Learned estimates of DFT results for known or invented materials (not first-principles results)

formula  symmetry  case  functional  remark  result
MgSc2ZrO6  Ibca, #73  -  ML-r2SCAN and HSE06  -  high-frequency dielectric constant 3.8
non-crystalline cobalt-nickel-boron (42 at.% Co, 13 at.% Ni and 45 at.% B)  -  -  ML-r2SCAN  a learned potential made the glass  material density 7.5 g/cm^3
Nb2NiS6 bilayer  -  -  ML-r2SCAN+rVV10  this method failed a lab check  W_sep 0.34 J/m2
Sr10Y2Se5S7  P-6m2, #187  -  ML-r2SCAN  -  static k value 12
Si0.71875Ge0.28125/Si0.46875Ge0.53125 heterostructure, coherently strained to (001)-oriented Si0.75Ge0.25  -  -  ML-HSE06 + spin-orbit coupling  this method failed a lab check  conduction band offset (second layer relative to the first layer) 0.1 eV
YInN2  Pna2_1, #33  -  ML-HSE06  -  predicted E_g 2.5 eV
Sc15Al3Ga2Ru9  R-3m, #166  -  ML-r2SCAN  -  shear modulus 54 GPa
body-centered cubic elemental tantalum  -  isolated Ag solute atom  ML-r2SCAN  -  solution energy relative to the elemental solute 1.0 eV
Pd2CoS4  Fd-3m, #227  paired Co-on-Pd and Pd-on-Co antisites, charge: 0  ML-r2SCAN  -  ΔE for site exchange of a nearby atom pair 0.1 eV
C2H2F5N3S  P2_1/c, #14  (011) surface plane, from the bulk band edges  ML-r2SCAN+rVV10  -  valence band maximum below the vacuum level 7.5 eV
non-crystalline Si26.8Al8.4La1.5O53.2N10.1  -  -  ML-HSE06  a learned potential made the glass  predicted band gap (tail states included) 4.8 eV
Rb2Al2P2S9  Pmn21  at 300 K  ML-r2SCAN+rVV10  -  isotope-pure lattice thermal conductivity (LTC) 0.6 W/(m·K)